Machine-learning estimates, not calculations

wurtzite GaN (P63mc), Ga interstitial beside C substituting for Ga by surrogate HSE06 -> binding energy (Fermi level at mid-gap) 2.47 eV
polar orthorhombic HfO2, Lu on Hf's site next to Ti on Hf's site by ML-HSE06 -> binding energy (positive if they attract) (Lu_Hf(0) + Ti_Hf(+1) → Lu_Hf–Ti_Hf(+1)) 0.31 eV